Learned estimates of DFT results for possibly hypothetical materials (not calculations).

With ML-r2SCAN, we obtain for the YAg/BAs(001) metal-semiconductor junction an interface energy of -0.85 J/m².
Calculations on Yb on InAlAs2(001) with ML-r2SCAN yield an interface energy of -2.41 J/m².
With ML-r2SCAN, we obtain for the ScCu/diamond(111) metal-semiconductor junction an interface energy of 2.04 J/m².
With ML-r2SCAN, we obtain for the VRh3/BAs(001) metal-semiconductor junction an interface energy of 0.86 J/m².